At the ML-r²SCAN+U level, BaCoF4 (Cc) shows a spontaneous magnetization of 0.001 T.
At the ML-DFT-r2SCAN level, NaMn3O6 (C2/m) shows a spontaneous magnetization of 0.006 T.